Estimated by a model fitted to DFT

ML-HSE06 run on monoclinic HfO2 (P21/c), pair made of Li at the Hf position and Li at the Hf position finished: E_bind for Li_Hf^- + Li_Hf^0 → (Li_Hf-Li_Hf)^- (> 0 is attractive) = 1.3 eV
surrogate HSE06 run on C-type Y2O3, pair made of Cl at an interstitial site and Ta at the Y position finished: E_bind for Ta_Y^2+ + Cl_i^0 → (Ta_Y-Cl_i)^2+ (> 0 is attractive) = 0.28 eV